- Fm-3m PbSe(111)/P-3m1 MgO2H2(0001): ML-r²SCAN+rVV10 interface dipole 1.46 eV
- I4/mmm OsAl2(101)/Fm-3m PbF2(111): ML-r²SCAN+rVV10 interface dipole 0.63 eV
- P6_3mc InN(11-20)/Fd-3m ZnAl2O4(100), coincidence cell 2: ML-r²SCAN+rVV10 interface dipole -1.47 eV
- P4/mmm FeNi(101)/R-3m RbLuO2(0001): ML-r²SCAN+rVV10 interface dipole 3.39 eV
- P4_2/nmc HfO2(001)/Fd-3m MgSc2S4(100): ML-r²SCAN+rVV10 interface dipole -0.74 eV
- F-43m CdTe(110)/P6_3/mmc WSe2(0001): ML-r²SCAN+rVV10 interface dipole 0.02 eV
- R-3m CuAlO2(01-12)/Fd-3m Ge(110): ML-r²SCAN+rVV10 interface dipole -0.49 eV
- Fm-3m BaF2(110)/C2/c Ta2O5(111): ML-r²SCAN+rVV10 interface dipole -2.04 eV
- Fm-3m LiBr(100)/Pm-3m BaSnO3(100), coincidence cell 2: ML-r²SCAN+rVV10 interface dipole 1.03 eV
- I-4 ZnIn2Te4(100)/I-42d AgGaS2(101): ML-r²SCAN+rVV10 interface dipole -0.27 eV
- Ia-3 Gd2O3(110)/P-3m1 Li2CeP2(0001): ML-r²SCAN+rVV10 interface dipole -0.71 eV
- R-3 Ba2BiSbO6(10-11) on R-3m KLaO2(0001): ML-r²SCAN+rVV10 interface dipole 2.31 eV
- P6/mmm YGa2(10-11)/C222_1 Y3TaO7(100): ML-r²SCAN+rVV10 interface dipole 2.29 eV
- Fm-3m CdF2(111)/P2_1/m PbTi3O7(101): ML-r²SCAN+rVV10 interface dipole -0.28 eV
- Fm-3m LiCl(100) on F-43m ZnTe(100): ML-r²SCAN+rVV10 interface dipole -0.89 eV
- Fm-3m Be2C(111)/I-42d CuAlSe2(110): ML-r²SCAN+rVV10 interface dipole -1.28 eV
- F-43m ZnS(110)/P4/nmm LaOF(101): ML-r²SCAN+rVV10 interface dipole 1.47 eV
- I4/mmm WSi2(001) on I4mm BaSrTi2O6(100) [perovskite (110)]: ML-r²SCAN+rVV10 interface dipole 0.82 eV
- F-43m LiAlGe(110) on P42/mnm SnO2(110): ML-r²SCAN+rVV10 interface dipole -1.72 eV
- C2/m Gd3BiO3(20-1)/P2/c ScTaO4(11-1): ML-r²SCAN+rVV10 interface dipole -0.23 eV
- P6_3/mmc AuSn(10-11)/P-3m1 HfS2(0001), coincidence cell 2: ML-r²SCAN+rVV10 interface dipole -0.67 eV
- I4/mmm MoSi2(001) on Fm-3m CsF(100): ML-r²SCAN+rVV10 interface dipole 1.68 eV
- P3_221 SiO2(10-10)/C2/c ZnSiO3(100): ML-r²SCAN+rVV10 interface dipole 2.57 eV
- P6_3/mmc MoS2(0001)/Pnma Cd2GeAs4(100): ML-r²SCAN+rVV10 interface dipole 0.05 eV
- P4/nmm PbBrF(001)/Im-3 IrP3(100): ML-r²SCAN+rVV10 interface dipole 0.02 eV
- Fm-3m ScSe(100) on I-42d ZnCN2(100): ML-r²SCAN+rVV10 interface dipole -0.65 eV
- P2_1 Te2O5(100)/I-42d CuAlSe2(101): ML-r²SCAN+rVV10 interface dipole 1.16 eV
- R-3m B6P(10-11)/P4_2/mnm TiO2(100): ML-r²SCAN+rVV10 interface dipole 0.29 eV
- F-43m InAs(110)/P6_3/mmc K3P(0001): ML-r²SCAN+rVV10 interface dipole 2.48 eV
- R-3m Sb2Te3(0001)/Cmc2_1 Mg2PN3(100): ML-r²SCAN+rVV10 interface dipole 0.65 eV
- Fm-3m KH(110) on R-3m RbLuSe2(10-14): ML-r²SCAN+rVV10 interface dipole -1.74 eV
- Fm-3m Al(110) on P2/c LuTaO4(010): ML-r²SCAN+rVV10 interface dipole 0.49 eV